Surrogate-model predictions for possibly hypothetical materials (not simulated directly).

With ML-HSE06, we obtain for the (010) surface of BaMoO3 (space group Cc) (from the bulk band edges) an ionization energy of 4.19 eV.
Calculations on the (011) surface of SrSO3 (space group Pnma) (from the bulk band edges) with ML-r²SCAN yield an ionization energy of 5.99 eV.
Calculations on KSr3ZrSF9 (010) (space group P-1) (from the bulk band edges) with ML-r²SCAN yield an ionization energy of 5.01 eV.
With ML-HSE06, we obtain for the (011) surface plane of BaCuO2(O2) (space group P-1) (from the bulk band edges) an ionization energy of 5.78 eV.
Calculations on Al2GeS (0001) (space group R3) (from the bulk band edges) with ML-r²SCAN yield an ionization energy of 5.48 eV.
Calculations on NaGeTaO5 (110) (space group C2/c) (from the bulk band edges) with ML-r²SCAN yield an ionization energy of 7.80 eV.
Calculations on Sr3Lu4O9 (01-12) (space group R3) (from the bulk band edges) with ML-HSE06 yield an ionization energy of 5.09 eV.
With ML-HSE06, we obtain for the (010) surface of Mg2CdO3 (space group Fdd2) (from the bulk band edges) an ionization energy of 6.63 eV.
With ML-r²SCAN, we obtain for the (100) surface of Sr2Gd2O5 (space group Pnma) (from the bulk band edges) an ionization energy of 3.94 eV.
Calculations on NiI2 (10-11) (space group R-3m) (from the bulk band edges) with ML-HSE06 yield an ionization energy of 6.76 eV.
Calculations on Cu2SiO4 (011) (space group Fddd) (from the bulk band edges) with ML-HSE06 yield an ionization energy of 7.61 eV.
Calculations on K6SiSn2As6 (010) (space group Ibam) (from the bulk band edges) with ML-r2SCAN+rVV10 yield an ionization energy of 2.80 eV.